Estimates from a network trained on simulations for known or invented materials (not calculations)

ML-DFT-r2SCAN run on KDyW2O8 in Pbcn finished: electron effective mass = 4 m_e
ML-DFT-r2SCAN run on intermetallic Th2Nb3 in C2/m finished: bulk modulus = 91 GPa
ML-DFT-r2SCAN run on neodymium nickel gallium selenide Nd3NiGaSe7 in P63 finished: hole mass = 2.1 m_e
ML-DFT-HSE06 run on calcium copper zinc phosphide Ca4Cu3Zn2P5 in P63/mmc finished: formation energy = -0.9 eV/atom
ML-r2SCAN+rVV10 run on lead sulfide (100) [Fm-3m]/scandium tantalate (010) [P2/c] interface (remark: this method failed a lab check) finished: work of separation = 0.6 J/m²
an ML model of a learned potential run on As14Ge15Se65Te6 glass finished: density = 4.2 g/cm³
ML-DFT-HSE06 run on (111) LaAuOS2 surface in Pbcm, from the bulk band edges finished: ionization potential = 6.0 eV
ML-r2SCAN+rVV10 with HSE06 band edges run on magnesium (10-10)/ML bismuth selenide contact (remark: this method failed a lab check) finished: electron barrier = -0.9 eV
ML-DFT-r2SCAN run on hafnium manganese cobalt boride HfMnCo2B2 in P6/mmm, neutral Mn vacancy, Mn-rich growth conditions finished: formation energy = 2.2 eV
ML-DFT-r2SCAN run on Hg(O2H4)2(BH4) in Cc finished: predicted band gap = 3.4 eV
ML-r2SCAN with HSE06's shift run on Al0.55Hf0.34Si0.11OxNy glass (N/(N+O) = 0.42) (remark: a learned potential made the glass; this method failed a lab check) finished: predicted Tauc gap = 4.1 eV
ML-DFT-r2SCAN run on NaSb3O4Cl2 in Amm2 finished: electron effective mass = 0.6 m_e
ML-DFT-r2SCAN run on vanadium nitride/aluminum arsenide (110) finished: interface energy = 0.9 J/m²
ML-DFT-r2SCAN run on Nb4Ti2Si5 in Ibam, (010) surface finished: work function = 4.4 eV
ML-DFT-PBEsol run on uranium cobalt silicide U4CoSi12 in Im-3m finished: resistivity at 300 K = 72 μΩ cm
ML-r2SCAN+U run on Cd5MnO4(BO3)2 in Pmc21 finished: formation energy = -1.8 eV/atom
ML-DFT-r2SCAN run on ScCu2Ir in P31m finished: formation energy = -0.4 eV/atom
ML-DFT-r2SCAN run on calcium thorium oxide Ca2ThO4 in R-3m finished: bulk modulus = 109 GPa
ML-r2SCAN with HSE06 band edges run on ErH2 on H-terminated diamond(001) (remark: this method failed a lab check; 4f levels left out) finished: electron barrier = 4.4 eV
ML-DFT-HSE06 run on sodium silver fluoride NaAg3F4 in Pm-3m finished: predicted band gap = 1.8 eV
ML-DFT-HSE06 run on TlAl2As3 in Cmc21, (100) surface, from the bulk band edges finished: ionization potential = 5.5 eV
ML-DFT-r2SCAN run on LiCaNp3Tl2O11 in P31m finished: static dielectric constant = 23
ML-r2SCAN+rVV10 run on divanadium carbide (111) [Pbcn]/scandium chloride (0001) [R-3] interface (remark: this method failed a lab check) finished: work of separation = 0.8 J/m²
ML-r2SCAN+rVV10 run on tantalum disulfide/ML α-In2Se3 (tetrahedral indium down) contact finished: unrelaxed work of separation = 0.3 J/m²
ML-r2SCAN+rVV10 with HSE06 band edges run on Re(0001) on Ta2O5(111) (B-type pentoxide structure) finished: electron barrier = 1.1 eV
ML-DFT-r2SCAN run on (0001) C14 TiMn2 surface finished: work function = 3.4 eV
ML-r2SCAN+rVV10 with HSE06 band edges run on Cu3Au (111)/zirconia (001) (tetragonal zirconia structure) interface finished: electron barrier = 1.2 eV
ML-DFT-HSE06 run on Si0.92Ti0.08OxNy glass (N/(N+O) = 0.28) (remark: a learned potential made the glass) finished: predicted gap with tail states = 3.3 eV
ML-r2SCAN+U run on InGa2Fe2CoO9 in R32 finished: formation energy = -1.8 eV/atom
ML-DFT-r2SCAN run on intermetallic NiLi6Pt in P4/mmm finished: predicted band gap = 0.0 eV
ML-r2SCAN with HSE06's shift run on Y0.68Sr0.32O1.34 glass (remark: a learned potential made the glass; this method failed a lab check) finished: predicted Tauc gap = 4.7 eV
ML-r2SCAN+rVV10 with HSE06 band edges run on VNi3 (001) [I4/mmm]/barium orthoplumbate (001) [I4/mmm] interface (remark: this method failed a lab check) finished: electron barrier = -0.3 eV